{"formula": "HfRu", "sg": "Fm-3m", "xc": "ML-r²SCAN", "α_V/3 at 300 K [ppm/°C]": 6}
{"formula": "AlHfBO5(001) surface", "sg": "C2/c, monoclinic", "case": "from the bulk band edges", "xc": "ML-r²SCAN", "valence band maximum below the vacuum level [eV]": 7.7}
{"formula": "Rb2LuZnInSe3S2", "sg": "C2/c, monoclinic", "xc": "ML-HSE", "electronic dielectric constant": 4.8}
{"formula": "Hf5Ge3 on 3C-SiC(110)", "xc": "ML-r²SCAN", "specific interface energy γ_i [J/m2]": 1.9}
{"formula": "Ba2AuGa(0001) surface", "sg": "R3m, rhombohedral", "xc": "ML-r²SCAN+rVV10", "WF [eV]": 2.6}
{"formula": "Ti2CCl2/monolayer GeS contact", "xc": "ML-r²SCAN+rVV10", "unrelaxed work of adhesion [J/m2]": 0.2}
{"formula": "CsK3V4Ag8O16", "sg": "I4/mcm, tetragonal", "xc": "ML-HSE", "predicted VBM–CBM gap [eV]": 2.7}
{"formula": "CaMoO4(112) covered by W(110)", "xc": "ML-r²SCAN+rVV10", "remark": "this method failed a lab check", "work of separation [J/m2]": 1.5}
{"formula": "non-crystalline La–Ta–Zr–O (24.1 at.% La, 7.9 at.% Ta, 4 at.% Zr and 64 at.% O)", "xc": "ML-r²SCAN with HSE06's shift", "remark": "a learned potential made the glass; this method failed a lab check", "predicted band gap energy by the Tauc method [eV]": 5.1}
{"formula": "non-crystalline Si–La–Sr–O–N (21.3 at.% Si, 11.8 at.% La, 5 at.% Sr, 55.1 at.% O and 6.8 at.% N)", "xc": "ML-r²SCAN", "remark": "a learned potential made the glass", "per-atom formation energy [eV per atom]": -3.0}
{"formula": "K2MgSe2", "sg": "Ibam, orthorhombic", "xc": "ML-r²SCAN+rVV10", "predicted VBM–CBM gap [eV]": 3.0}
{"formula": "InAlAs (87.5% In)/In0.25Al0.375Ga0.375As heterostructure grown on InP(110)", "xc": "ML-HSE06+SOC", "remark": "this method failed a lab check", "CBO (In0.25Al0.375Ga0.375As − In0.875Al0.125As) [eV]": 0.3}
{"formula": "a-HfO2 with a crystalline Pd overlayer", "xc": "ML-r²SCAN", "remark": "a learned potential made the glass; this method failed a lab check", "effective work function of the metal on the dielectric [eV]": 5.2}
{"formula": "TiZn3Si3", "sg": "R-3m", "xc": "ML-r²SCAN, quasi-harmonic to first order", "direction-averaged linear expansion coefficient α_L(300 K) computed with the r2SCAN functional [ppm/°C]": 14}
{"formula": "Sr3SnNb8O24(101) surface", "sg": "C2, monoclinic", "xc": "ML-r²SCAN+rVV10", "valence band maximum below the vacuum level [eV]": 6.2}
{"formula": "Zr3Al3Ge3C", "sg": "P1, triclinic", "xc": "ML-HSE", "predicted VBM–CBM gap [eV]": 0.0}